A machine-learned model estimated all of the following values to approximate the stated functional; they are not calculations or measurements. Some random noise has been added.

Note that the ML-r²SCAN+rVV10 relaxed interfacial work of separation for HfO2(111) (baddeleyite structure) covered first with an amount of O equivalent to 0.42 ML and then with TiN(001) (remark: this method failed a lab check: a work of adhesion's change between two substrates) is 1.3 J m-2.
The short answer is that the ML-HSE06 hybrid DFT binding energy of the complex (energy released on pairing) for neutral defects for the hafnium–ruthenium complex (Hf_Ge–Ru_Ge) in diamond-cubic germanium (Fd-3m) is 0.70 eV.
According to ML-r2SCAN meta-GGA, the bulk-to-interface transfer energy (dopant energy at the best interface site minus that in the semiconductor) for the IrO2/Si(110) interface with the Ni_i defect (remark: an idealized interface) equals about -1.0 eV.
Estimated Eb for neutral defects (energy released on pairing) for interstitial vanadium next to interstitial Zn in ceria (CeO2) (Fm-3m) (ML-HSE06 hybrid DFT): 0.7 eV.
The ML-r2SCAN meta-GGA relaxed film-substrate work of separation for the Cu(001)/Mo2N(001) (anti-anatase structure) interface after the addition of a sheet density of 1.3e15 Cl atoms per cm² (remark: not checked against measurements) is about 2.0 J m-2.
In this work, the segregation energy (minimum dopant energy over interface sites minus its energy within the semiconductor) for substitutional Ga sitting between the HfGe2 film and the Si(100) surface (remark: an idealized interface) at the ML-r2SCAN meta-GGA level is about -1.0 eV.
Evaluating the interfacial segregation energy (energy at the preferred interface site, taking the semiconductor interior as zero) for In substituting for Si at an interface site in the VGe2 (CrSi2 type)/Si(100) stack (remark: an idealized interface) with ML-r2SCAN meta-GGA gives -1.68 eV.
The entry for Sb substituting for Si at the interface of SiGe(100) with an overlayer of EuSi2 (remark: an idealized interface) records the ML-r2SCAN meta-GGA interfacial segregation energy (energy at the preferred interface site, taking the semiconductor interior as zero) as -1.3 eV.
Question: For an interface between Li and Ge(100) containing an extra Ag atom between lattice sites (remark: an idealized interface), what is the segregation energy per dopant atom in ML-r2SCAN meta-GGA? Answer: about -1.29 eV.
Entry for the Hf/Ge(100) heterointerface hosting Zn at a site normally held by Ge (remark: an idealized interface): ML-r2SCAN meta-GGA bulk-to-interface transfer energy (dopant energy at the best interface site minus that in the semiconductor) = -1.2 eV.
